# Approximate values from a learned model for real and hypothetical materials (not first-principles results)

When MgNbPO6 (space group P-31c, #163) is calculated with ML-r2SCAN shifted to the HSE06 gap, the refractive index at 589 nm (along c) is 1.95. When Na2TlPdF8 (space group Pnnm, #58) is calculated with ML-r2SCAN shifted to the HSE06 gap, the refractive index at 589 nm (along c) is 1.72. When Ni4Ta2O9 (space group P-3c1, #165) is calculated with ML-r2SCAN+U shifted to the HSE06 gap, the refractive index at 589 nm (along c) is 2.13. We ran ML-r2SCAN shifted to the HSE06 gap on KPb(BF4)Cl2 (space group P-4m2, #115) and found that its refractive index at 589 nm (along c) is 1.72. We ran ML-r2SCAN+rVV10 shifted to the HSE06 gap on Sr2MgCu3P3 (space group I4/m, #87) and found that its refractive index at 589 nm (along c) is 4.07. We ran ML-r2SCAN shifted to the HSE06 gap on RbCr3S3 (space group P63/m, #176) and found that its refractive index at 589 nm (along c) is 3.03. When SrTi3O7 (space group Pnma, #62) is calculated with ML-r2SCAN shifted to the HSE06 gap, the refractive index at 589 nm (along c) is 1.98. When ordered In2Se2.25S0.75 (space group P21, #4) is calculated with ML-r2SCAN+rVV10 shifted to the HSE06 gap, the refractive index at 589 nm (along c) is 2.77. When C4H8O8Nb (space group Aea2) is calculated with ML-r2SCAN+U+rVV10 shifted to the HSE06 gap, the refractive index at 589 nm (along c) is 1.68. When K5CeAlBr11 (space group Cm, #8) is calculated with ML-r2SCAN+U+rVV10 shifted to the HSE06 gap, the refractive index at 589 nm (along c) is 1.66. When Ga3Sn5F19 (space group I4cm, #108) is calculated with ML-r2SCAN shifted to the HSE06 gap, the refractive index at 589 nm (along c) is 1.71. We ran ML-r2SCAN shifted to the HSE06 gap on KMoSbO6 (space group Ima2) and found that its refractive index at 589 nm (along c) is 2.09. When In2GeSe4 (space group I-4) is calculated with ML-r2SCAN+rVV10 shifted to the HSE06 gap, the refractive index at 589 nm (along c) is 3.25. When NaFeMo2O8 (sodium iron double molybdate) (space group C2/c, #15) is calculated with ML-r2SCAN+U shifted to the HSE06 gap, the refractive index at 589 nm (along c) is 2.05. We ran ML-r2SCAN+U shifted to the HSE06 gap on Sr3CeU2O9 (space group P3m1, #156) and found that its refractive index at 589 nm (along c) is 2.09. When ordered MgCl1.5Br0.5 (space group C2/m, #12) is calculated with ML-r2SCAN+rVV10 shifted to the HSE06 gap, the refractive index at 589 nm (along c) is 1.76. We ran ML-r2SCAN+rVV10 shifted to the HSE06 gap on YInSnCl6 (space group P-42m, #111) and found that its refractive index at 589 nm (along c) is 2.01. We ran ML-r2SCAN+U shifted to the HSE06 gap on CrPdSr2O6 (space group Cmmm, #65) and found that its refractive index at 589 nm (along c) is 3.11. We ran ML-r2SCAN+rVV10 shifted to the HSE06 gap on K2TeBr2H4 (space group I4/m) and found that its refractive index at 589 nm (along c) is 1.85. We ran ML-r2SCAN shifted to the HSE06 gap on Sc9SbP2S18 (space group Cc, #9) and found that its refractive index at 589 nm (along c) is 2.97. When Ba2Sr3Sb10Te20 (space group C2221, #20) is calculated with ML-r2SCAN+rVV10 shifted to the HSE06 gap, the refractive index at 589 nm (along c) is 5.24. When KPuS2(GaS3) (space group Amm2, #38) is calculated with ML-r2SCAN shifted to the HSE06 gap, the refractive index at 589 nm (along c) is 2.56. When Rb4ScFe3Ag2F17 (space group Immm) is calculated with ML-r2SCAN+U shifted to the HSE06 gap, the refractive index at 589 nm (along c) is 1.56. We ran ML-r2SCAN+U shifted to the HSE06 gap on MgFeO(PO4) (space group Cc, #9) and found that its refractive index at 589 nm (along c) is 1.95.